Machine-learning estimates, not calculations

* monoclinic HfO2, Be on the Hf site paired with F on the O site (Be(Hf)–F(O)): estimated HSE06 complex binding energy (positive means attraction) for neutral defects 4.92 eV